Learned estimates of DFT results for possibly hypothetical materials (not first-principles results).

When Al4CoIn8Mg3Zn2 (No. 166) is calculated with ML-r²SCAN, the estimated electronic band gap is 0.00 eV.